Compound, Space group, Functional, Interband ε2 (1.25 eV)
ZnCu4Ca, #216, ML-DFT (r2SCAN), 15.1
RhCuTe4, #10, ML-r2SCAN+rVV10, 32.8
Ca2Ni3Sn5, Ibam, ML-DFT (r2SCAN), 21.3
Cr3GaO, Cmcm, ML-DFT (r2SCAN), 22.0
PtAu2Sr, #166, ML-DFT (r2SCAN), 25.5
Cr5P3, #193, ML-r2SCAN+rVV10, 28.7
Ga9Zn14Mg3, #166, ML-DFT (r2SCAN), 73
Co4Zn3, I4/mmm, ML-DFT (r2SCAN), 24.7
Ag2BaP2, #139, ML-DFT (r2SCAN), 10.0
Zr2AlSn, #25, ML-DFT (r2SCAN), 23.6
GaZn2Pt3, #123, ML-DFT (r2SCAN), 14.2
Mg8Co3Cu3Si4Ir, #2, ML-DFT (r2SCAN), 29.3
Ni2Ta4C, #227, ML-DFT (r2SCAN), 31.4
SrY4Cu5, P4/mmm, ML-DFT (r2SCAN), 12.3
Ag3CuY4, #123, ML-DFT (r2SCAN), 11.1
Au8Y2Al, #12, ML-DFT (r2SCAN), 34.5
Ga6MgIn5, Immm, ML-DFT (r2SCAN), 55.8
MgPd6Te2, P-62m, ML-DFT (r2SCAN), 27.7
RuNiSr4O8, #147, ML-r2SCAN+U, 1.58
B1 HoAs, -, ML-DFT (r2SCAN), 10.9
SrZnSn2, P21/m, ML-DFT (r2SCAN), 14.1
Rh3Pd2P2, #12, ML-DFT (r2SCAN), 29.7
MnPd3Cu4, Im-3m, ML-DFT (r2SCAN), 27.9
AgPd, #12, ML-DFT (r2SCAN), 22.9
Pt3Sc4, #194, ML-DFT (r2SCAN), 34.2
Au5La4Ba, #123, ML-DFT (r2SCAN), 17.0
Nb2SiRh9, #123, ML-DFT (r2SCAN), 42.6
InFe2Hf2, #59, ML-DFT (r2SCAN), 29.3
Sc6SeS4, #12, ML-DFT (r2SCAN), 26.0
Cu6Cd5Mg5As6, #12, ML-DFT (r2SCAN), 12.5
Fe3Lu2C5, #189, ML-DFT (r2SCAN), 17.6
Zr4CuGa5, P4/m, ML-DFT (r2SCAN), 26.2